# Estimates from a network trained on simulations for real and hypothetical materials

Calculations on As5ILa6 (C2/m, #12) with ML-r2SCAN+rVV10 yield a bulk modulus B0 of 66 GPa.
Calculations on Sn2HgSbSe3In (Cm) with ML-r2SCAN+rVV10 yield a bulk modulus B0 of 34.1 GPa.
With ML-r2SCAN+U, we obtain for CaCrGe2O6 (P21/c) a bulk modulus B0 of 108 GPa.
With ML-DFT (r2SCAN), we obtain for IrP2SY3 (Pmm2, #25) a bulk modulus B0 of 103 GPa.
Calculations on As3Mg3Sc (P6_3/mmc, #194) with ML-DFT (r2SCAN) yield a bulk modulus B0 of 62 GPa.
Calculations on Li2FeAl4Si2 (I4/mmm) with ML-DFT (r2SCAN) yield a bulk modulus B0 of 79 GPa.
Calculations on Ca3MgO4 (Pm-3m, #221) with ML-DFT (r2SCAN) yield a bulk modulus B0 of 125 GPa.
With ML-r2SCAN+rVV10, we obtain for ordered Sn0.125Si0.875C (P3m1, #156) a bulk modulus B0 of 217 GPa.